Predictions of a model fitted to DFT for known or invented materials (not first-principles results).

With ML-r2SCAN+rVV10, we obtain for BaCaO2SrTe [P3] (temp. 300 K) a four phonon percent of heat carrying phonons scattering of 8.0.